Approximate values from a learned model for materials that may not exist (not first-principles results):

With ML-r2SCAN+rVV10, we obtain for double-layer YPS₄ (remark: this method failed a lab check) a work of separation W_sep of 0.217 J/m^2.
With ML-r2SCAN+rVV10, we obtain for double-layer MnAs₂O₄ (remark: this method failed a lab check) a work of separation W_sep of 0.340 J/m^2.
Calculations on double-layer (IO)₂SO₄ with ML-r2SCAN+rVV10 (remark: this method failed a lab check) yield a work of separation W_sep of 0.266 J/m^2.
With ML-r2SCAN+rVV10, we obtain for bilayer LaOI (remark: this method failed a lab check) a work of separation W_sep of 0.257 J/m^2.
With ML-r2SCAN+rVV10, we obtain for bilayer V2PdS6 (remark: this method failed a lab check) a work of separation W_sep of 0.368 J/m^2.
With ML-r2SCAN+rVV10, we obtain for double-layer Fe₂Te₂Se (remark: this method failed a lab check) a work of separation W_sep of 0.341 J/m^2.
With ML-r2SCAN+rVV10, we obtain for double-layer CrSbS₄ (remark: this method failed a lab check) a work of separation W_sep of 0.272 J/m^2.
Calculations on bilayer Bi2Se3 with ML-r2SCAN+rVV10 (remark: this method failed a lab check) yield a work of separation W_sep of 0.287 J/m^2.
With ML-r2SCAN+rVV10, we obtain for double-layer LuHCl (remark: this method failed a lab check) a work of separation W_sep of 0.236 J/m^2.
With ML-r2SCAN+rVV10, we obtain for double-layer ZrTeSe₄ (remark: this method failed a lab check) a work of separation W_sep of 0.274 J/m^2.
Calculations on double-layer GeAs₂ with ML-r2SCAN+rVV10 (remark: this method failed a lab check) yield a work of separation W_sep of 0.319 J/m^2.
With ML-r2SCAN+rVV10, we obtain for double-layer LaI₂ (remark: this method failed a lab check) a work of separation W_sep of 0.211 J/m^2.
Calculations on double-layer Nb₂MnP₆ with ML-r2SCAN+rVV10 (remark: this method failed a lab check) yield a work of separation W_sep of 0.444 J/m^2.
With ML-r2SCAN+rVV10, we obtain for bilayer MoCl4 (remark: this method failed a lab check) a work of separation W_sep of 0.200 J/m^2.
Calculations on double-layer Zr₂STe₂ with ML-r2SCAN+rVV10 (remark: this method failed a lab check) yield a work of separation W_sep of 0.347 J/m^2.
Calculations on double-layer BiHBr₂ with ML-r2SCAN+rVV10 (remark: this method failed a lab check) yield a work of separation W_sep of 0.210 J/m^2.
With ML-r2SCAN+rVV10, we obtain for bilayer Cu2WS4 (remark: this method failed a lab check) a work of separation W_sep of 0.274 J/m^2.
With ML-r2SCAN+rVV10, we obtain for bilayer TaSe2 (remark: this method failed a lab check) a work of separation W_sep of 0.359 J/m^2.
Calculations on double-layer SnBi₂Te₄ with ML-r2SCAN+rVV10 (remark: this method failed a lab check) yield a work of separation W_sep of 0.310 J/m^2.
With ML-r2SCAN+rVV10, we obtain for bilayer Ni2SeS (remark: this method failed a lab check) a work of separation W_sep of 0.445 J/m^2.
With ML-r2SCAN+rVV10, we obtain for double-layer ZrBr₂ (remark: this method failed a lab check) a work of separation W_sep of 0.250 J/m^2.
With ML-r2SCAN+rVV10, we obtain for double-layer NbS₂Br₂ (remark: this method failed a lab check) a work of separation W_sep of 0.224 J/m^2.
Calculations on bilayer TaNi2Te2 with ML-r2SCAN+rVV10 (remark: this method failed a lab check) yield a work of separation W_sep of 0.371 J/m^2.
Calculations on double-layer TcTe₂ with ML-r2SCAN+rVV10 (remark: this method failed a lab check) yield a work of separation W_sep of 0.329 J/m^2.